Surrogate-model predictions

[ML-HSE] ceria (CeO2), carbon–chromium defect pair (C(i)–Cr(i)): Eb ((C(i)–Cr(i))^•••••••• from C(i)^•••• + Cr(i)^••••, energy released on pairing) = -1.84 eV
[estimated HSE] zircon (ZrSiO4), carbon–tin defect pair (C(Zr)–Sn(Zr)): Eb (neutral defects, energy released on pairing) = 0.3 eV
[ML-predicted HSE] InGaZnO4 (IGZO) (P2/m, #10), lithium–tin defect pair (Li(Zn)–Sn(Zn)), chemically ordered alloy: Eb (neutral defects, energy released on pairing) = 3.22 eV
[ML-estimated HSE] 3C-SiC (F-43m), Bi on Si's site next to P on Si's site: Eb ((Bi(Si)–P(Si))^× from Bi(Si)^• + P(Si)^• + 2 e⁻, energy released on pairing) = -0.2 eV